Surrogate-model predictions

{"compound": "AlF3(10-14) [R-3c] on top of ScAlN2(110) [Pmc21] [wurtzite (10-10)]", "method": "ML-estimated r2SCAN+rVV10", "work of separation [J/m²]": 2.38}